amorphous Hf80Ta15Ge5 oxide | ML-r²SCAN+rVV10 (remark: a learned potential made the glass) | ΔE_f -3.52 eV/atom
triclinic C12H20CoN10O6 (space group P-1) | ML-HSE06 | predicted band-gap energy 3.88 eV
tetragonal SrZnI4 (space group I4_1/amd), (110)-oriented surface | ML-r²SCAN+rVV10 | surface formation energy 0.21 J m⁻²
hexagonal Mg5W3 (space group P6_3/mcm) | ML-r2SCAN | ω_p 3.26 eV
tetragonal RbRhVO6 (space group P-42_1m), neutral missing O atom, O-rich regime | ML-r2SCAN | formation energy -0.14 eV
tetragonal Ti3TaRu4 (space group I4/mmm), (103)-oriented surface | ML-r2SCAN | surface formation energy 2.87 J m⁻²
K2UF8 (space group I4/mmm), K vacancy | ML-r²SCAN with HSE06 band edges (remark: further charges may be stable) | acceptor ionization energy (0/−) 1.82 eV
monoclinic NaAsS2 (space group C2/c) | ML-r2SCAN | electronic part of the relative permittivity at the r²SCAN level 5.43